Surrogate-model predictions

{"compound": "Pm3̄m Ba₃SnO(100)/Fd3̄m cobalt aluminate (100)", "method": "estimated r2SCAN+rVV10", "remark": "this method failed a lab check: work of separation", "work of separation [J m⁻²]": 2.38}
{"compound": "I4̄2d silver indium sulfide (101)/R3̄m RbYS₂(0001)", "method": "estimated r2SCAN+rVV10", "work of separation [J m⁻²]": 0.31}
{"compound": "Pnnm copper diselenide (001)/Pnnm nickel diantimonide (010)", "method": "estimated r2SCAN+rVV10", "work of separation [J m⁻²]": 0.95}
{"compound": "I4̄2m Cu₂CdGeTe₄(103)/R3̄m Ba₃Nb₂O₈(011̄5)", "method": "estimated r2SCAN+rVV10", "work of separation [J m⁻²]": 0.61}
{"compound": "Fm3̄m cobalt disilicide (111)/Pnma Sr₂Sn(001)", "method": "estimated r2SCAN+rVV10", "remark": "this method failed a lab check: work of separation", "work of separation [J m⁻²]": 1.63}
{"compound": "P6₃mc zinc sulfide (101̄0)/P3̄m1 CaMg₂As₂(0001)", "method": "estimated r2SCAN+rVV10", "work of separation [J m⁻²]": 0.74}
{"compound": "Fm3̄m copper(100)/R3̄m Ca₂AsI(0001)", "method": "estimated r2SCAN+rVV10", "remark": "this method failed a lab check: work of separation", "work of separation [J m⁻²]": 0.4}
{"compound": "P1̄ HZO(001) [baddeleyite (001)]/Fm3̄m barium fluoride (111)", "method": "estimated r2SCAN+rVV10", "work of separation [J m⁻²]": 1.45}
{"compound": "Fm3̄m cobalt(111)/P3̄1c Ti₃O(0001)", "method": "estimated r2SCAN+rVV10", "work of separation [J m⁻²]": 5.32}
{"compound": "I4/mmm zirconium dihydride (112)/P4/mmm CoPt(100)", "method": "estimated r2SCAN+rVV10", "work of separation [J m⁻²]": 3.32}
{"compound": "Pm-3m Na3OCl(110) on Fd-3m Gd2Sn2O7(110)", "method": "estimated r2SCAN+rVV10", "work of separation [J m⁻²]": 1.17}
{"compound": "P6₃/mmc Ti₂AlN(0001)/P6̄m2 tungsten mononitride (0001)", "method": "estimated r2SCAN+rVV10", "work of separation [J m⁻²]": 7.68}
{"compound": "Fm3̄m Co₂FeSi(100)/P2₁/m zirconium tritelluride (001)", "method": "estimated r2SCAN+rVV10", "work of separation [J m⁻²]": 1.52}
{"compound": "Pnma hafnium monosilicide (001)/Fd3̄m YRh₂(110)", "method": "estimated r2SCAN+rVV10", "work of separation [J m⁻²]": 3.57}
{"compound": "Pnnm copper diselenide (010)/I4₁md niobium phosphide (103)", "method": "estimated r2SCAN+rVV10", "work of separation [J m⁻²]": 1.06}
{"compound": "Fm3̄m strontium sulfide (100)/R3̄m Ca₂PI(0001)", "method": "estimated r2SCAN+rVV10", "work of separation [J m⁻²]": 0.18}
{"compound": "Pm3̄m Ba₃SnO(111)/P4/mmm TaRu(101)", "method": "estimated r2SCAN+rVV10", "work of separation [J m⁻²]": 2.19}
{"compound": "P42/mnm CoF2(100) on P42/mnm MnF2(110)", "method": "estimated r2SCAN+rVV10", "work of separation [J m⁻²]": 0.83}
{"compound": "Ta(110) on PbF2(111) (fluorite structure)", "method": "estimated r2SCAN+rVV10", "remark": "this method failed a lab check: a work of adhesion's change between two substrates", "work of separation [J m⁻²]": 1.79}
{"compound": "I4/mmm tungsten disilicide (001)/Pm3̄m MgAu(110)", "method": "estimated r2SCAN+rVV10", "work of separation [J m⁻²]": 2.42}
{"compound": "Pm3̄m barium zirconate (110)/P4mm lead titanate (100)", "method": "estimated r2SCAN+rVV10", "work of separation [J m⁻²]": 2.02}
{"compound": "P6₃/mmc terbium(0001)/Fm3̄m rubidium oxide (110)", "method": "estimated r2SCAN+rVV10", "remark": "this method failed a lab check: work of separation", "work of separation [J m⁻²]": 1.15}
{"compound": "P63/mmc Er(0001) on Pm-3n Nb3Te(111)", "method": "estimated r2SCAN+rVV10", "work of separation [J m⁻²]": 3.04}
{"compound": "P6₃/m silicon nitride (101̄0)/I4mm BST50(100) [perovskite (110)]", "method": "estimated r2SCAN+rVV10", "work of separation [J m⁻²]": 1.86}
{"compound": "P4/mmm CuAu(001)/P4/nmm SmSF(001)", "method": "estimated r2SCAN+rVV10", "remark": "this method failed a lab check: work of separation", "work of separation [J m⁻²]": 1.56}
{"compound": "P-3m1 TiSe2(0001) on Pm-3m Sc3InN(100)", "method": "estimated r2SCAN+rVV10", "work of separation [J m⁻²]": 1.81}
{"compound": "R3̄m Ti₅Al₂C₃(0001)/Cmc2₁ Mg₂PN₃(100)", "method": "estimated r2SCAN+rVV10", "remark": "this method failed a lab check: work of separation", "work of separation [J m⁻²]": 1.6}
{"compound": "P4/mcc niobium tetratelluride (111)/Fddd RuGa₂(010)", "method": "estimated r2SCAN+rVV10", "remark": "this method failed a lab check: work of separation", "work of separation [J m⁻²]": 1.73}
{"compound": "P-62m Pd2Si(10-10) on P63/mmc Co(10-11)", "method": "estimated r2SCAN+rVV10", "work of separation [J m⁻²]": 3.61}
{"compound": "P6₃/mmc Zr₂InN(0001)/R3̄m KLaO₂(101̄4)", "method": "estimated r2SCAN+rVV10", "remark": "this method failed a lab check: work of separation", "work of separation [J m⁻²]": 0.77}
{"compound": "F-43m ScNiSb(110) on Pnma NaMgF3(001)", "method": "estimated r2SCAN+rVV10", "work of separation [J m⁻²]": 0.73}
{"compound": "F4̄3m aluminum arsenide (100)/P4̄3m copper vanadium selenide (100)", "method": "estimated r2SCAN+rVV10", "work of separation [J m⁻²]": 1.19}